ML-DFT-r2SCAN gives Mg2NbN3 [Cmc21] an E_f of -1.2 eV/atom.
ML-DFT-r2SCAN gives crystalline Mo3Rh on top of silica (remark: a learned potential made the glass; this method failed a lab check) an effective work function of 4.3 eV.
ML-r²SCAN+rVV10 predicts that the (100) surface plane of Mn2SnTe4 [C2/m] has an E_surf of 0.3 J/m².
ML-r²SCAN+rVV10 gives Nb2Ga3Te7 [I41/amd] an estimated E_gap of 0.0 eV.
ML-RPBE gives the (114) surface plane of ZnSc7 [I4/mmm] an energy of adsorption of CO (GGA-RPBE) of -3.4 eV.
ML-DFT-r2SCAN gives C13H9IN2O6 [P-1] an optical dielectric constant of 3.2.
ML-DFT-r2SCAN predicts that CaBiCuTe2Se [Cmcm] has an effective mass of a hole (m*h) of 0.8 m_e.
ML-HSE06+SOC predicts that the ZnCdSe (25% Zn)/InAlAs (75% In) interface (substrate: ZnSe0.3125Te0.6875(001)) (remark: this method failed a lab check) has a VBM of Zn0.25Cd0.75Se relative to In0.75Al0.25As of -0.7 eV.
ML-DFT-r2SCAN predicts that RuZn3/silicon(110), with B segregation has an interface energy of 0.7 J/m².
ML-r²SCAN+U and HSE06 gives WMoO6 [P-1] a low-frequency dielectric constant of 58.
ML-r²SCAN+rVV10 predicts that P42/mnm IrO2(110) on F-43m BP(110) (remark: this method failed a lab check) has an ideal work of separation of 2.9 J/m².
an ML model of a dielectric-dependent hybrid+SOC predicts that the lead hafnate/potassium niobate interface (substrate: BaSnO3(001)) (remark: this method failed a lab check) has a VBM of PbHfO3 relative to KNbO3 of 0.5 eV.
ML-DFT-r2SCAN gives a neutral Ge vacancy in Ba2SnGeN [P21/m] (Ge-rich) an E_f of 1.4 eV.
ML-r²SCAN+rVV10 with HSE06 band edges gives orthorhombic barium titanate (010)/BaAgP(11-20), coincidence cell 2 a VBM of BaTiO3 relative to BaAgP of -3.4 eV.
ML-DFT-r2SCAN predicts that Ba2Y4AlCu6Sn2 [C2/m] has an estimated E_gap of 0.0 eV.
ML-r²SCAN+rVV10 gives monolayer gallium selenide/vanadium ditelluride an unrelaxed work of adhesion of 0.3 J/m².
ML-r²SCAN+rVV10 with HSE06 band edges gives monoclinic bismuth vanadate (11-1)/c-BN(100) a VBM of BiVO4 relative to BN of -1.3 eV.
ML-DFT-HSE06 predicts that the (201) surface plane of Sr2BP2Cl [Pnma] (from the bulk band edges) has an E_vac − E_VBM of 4.3 eV.
ML-DFT-r2SCAN predicts that the a-SiO2/a-HfO2 interface with Sc–Tc oxide interlayer (cation ratio 50:50) (remark: a learned potential made the glass; this method failed a lab check; the HfO2 is largely crystalline) has a ΔVth of -0.22 V.
ML-r²SCAN+rVV10 predicts that CsKSe2 [P-62m] has an E_f of -1.1 eV/atom.
ML-DFT-r2SCAN predicts that ZrNbCu2As4 [P4mm] has an E_f of -0.5 eV/atom.
ML-DFT-r2SCAN gives Zr3Au on In2AsP(110) an interface energy of -0.9 J/m².
ML-DFT-r2SCAN gives PrFeSn [P63mc] a G-modulus of 36 GPa.
ML-r²SCAN+rVV10 with HSE06 band edges predicts that trinickel phosphide (100)/rubidium tetrachlorozincate (001) (remark: this method failed a lab check) has an Ec − EF at the interface of 1.9 eV.
ML-DFT-r2SCAN gives Tb5B3 [I4/mcm] an E_f of -0.2 eV/atom.
ML-DFT-HSE06 predicts that Ba10(PO4)6Se [P-3] has an optical dielectric constant of 3.0.
ML-DFT-r2SCAN predicts that La2MnZrS6 [P21/c] has an estimated E_gap of 1.5 eV.
ML-DFT-r2SCAN predicts that Ag2CdSiTe2S2 [C2] has an average LTC at room temperature excluding isotope scattering, from r2SCAN Boltzmann transport calculations of 0.6 W m⁻¹ K⁻¹.
an ML model of the study of adsorption in HSE06+D4 (starting from r²SCAN's structures) predicts that the (111) surface of Lu4Ge3 [I-43d] has a sulfur adsorption energy E_ads at the HSE06-D4 level of -3.5 eV.
an ML model of a learned potential gives non-crystalline As–Sb–Te–S (25 at.% As, 13 at.% Sb, 7 at.% Te and 55 at.% S) a mass density (ρ) of 3.6 g/cc.
ML-DFT-r2SCAN gives the (001) surface plane of Rb2Ti4H3F21 [P-1] (from the bulk band edges) an E_vac − E_VBM of 10.0 eV.
ML-DFT-r2SCAN gives Y2Ni2Cu [Immm] a plasma frequency of 3.8 eV.